ML-r2SCAN+rVV10 and r2SCAN predicts that ZrGeS₃Se (No. 36) has a mean longitudinal polar phonon of 31 meV. ML-r2SCAN+rVV10 shifted to the HSE06 gap gives Ge9H13NO6 (P21) a birefringence at long wavelengths of 0.06.